Machine-learning estimates, not calculations

Within surrogate r2SCAN, Fe interstitial in charge state +2 in monoclinic HfO2 is found to have a migration energy of 3.47 eV.

The Mo_Ga-S_As pair in zinc-blende GaAs was studied in ML-predicted HSE06, where its complex binding energy, Mo_Ga(0) + S_As(+1) → Mo_Ga–S_As(+1) equals 0.34 eV.

An interstitial vanadium atom next to an interstitial H atom in bixbyite indium(III) oxide was studied in estimated HSE06 (remark: shallow levels aren't counted), where its transition level above valence band (+1/0) equals 2.59 eV.

Within estimated HSE06, As on the O site paired with Sn in place of one Al atom in θ-Al2O3 is found to have a binding energy, neutral complex from neutral partners of 3.43 eV.

Within ML-predicted HSE06, a single C interstitial next to In at a site normally held by C in 4H-SiC [P63mc] is found to have an energy gain upon In_C(+1) + C_i(+2) → In_C–C_i(+3) of 1.61 eV.

Within ML-estimated HSE06, Ag on In's site next to interstitial H in zinc-blende InP is found to have a neutral binding energy of 2.1 eV.

Within ML-r2SCAN, interstitially diffusing He [+2] in Si3N4 [P63/m] (β-phase) is found to have a kinetic barrier to long-range diffusion of 0.29 eV.

Within surrogate HSE06, mobile interstitial B [-1] in monoclinic ZrO2 is found to have a migration barrier of 1.8 eV.

Re at a site normally held by Zr directly beside C occupying one Zr site in Hf0.5Zr0.5O2 in hafnia's polar orthorhombic form, with Hf and Zr in alternate (001) planes was studied in ML-HSE06, where its complex binding energy for total charge -3 equals 0.55 eV.

A Cu interstitial paired with a H atom at an interstitial site in alpha-quartz SiO2 [P3221] was studied in estimated HSE06, where its binding energy at E_F = the valence band's top equals -1.79 eV.

Within ML-estimated HSE06, Sn on C's site next to Zn on C's site in diamond is found to have a binding energy with pair and constituents neutral of 3.9 eV.

Within surrogate HSE06, vanadium in an interstitial position complexed with Be in an interstitial position in zinc-blende ZnS [F-43m] is found to have a binding energy of the complex (Be_i^{2+} + vanadium_i^{1+} ⇌ (Be_i-vanadium_i)^{3+}, positive = bound) of -0.55 eV.

A Ca_Ga substitution next to molybdenum replacing a gallium atom in β-Ga2O3 was studied in estimated HSE06 (remark: shallow levels aren't counted), where its +2/+1 charge-state transition energy above the VBM equals 1.76 eV.

Within ML-predicted r2SCAN, Br(Ta) diffusing via V(Ta) in TaC (rock-salt) is found to have a long-range migration barrier of 4.65 eV.

A hydrogen atom at an interstitial site beside barium substituting for beryllium in alpha-BeO was studied in ML-estimated HSE06 (remark: shallow levels aren't counted), where its ε(+2/+1) above the valence band maximum equals 0.55 eV.

B occupying one Sr site as a nearest neighbour of the N_O substitutional defect in tetragonal SrTiO3 [I4/mcm] was studied in estimated HSE06 (remark: shallow levels aren't counted), where its +5/+4 level below the conduction band minimum equals 1.88 eV.